Estimated by a model fitted to DFT

crystal; functional; remark; work of separation [J/m²]
orthorhombic dimolybdenum carbide (111)/B1 holmium nitride (100); estimated r²SCAN+rVV10; this method failed a lab check: work of separation; 2.82
hexagonal titanium (0001)/orthorhombic SrSn (001); estimated r²SCAN+rVV10; -; 1.95
orthorhombic Zr3AlN (001)/cubic cesium bromide (110); estimated r²SCAN+rVV10; this method failed a lab check: work of separation; 0.77
cubic strontium titanate (100)/rhombohedral SrNiF6 (11-20); estimated r²SCAN+rVV10; -; 1.29